ML-r²SCAN predicts that B$_{2}$TeS$_{2}$ (#109) has an ε$_{inf}$ of 7.1.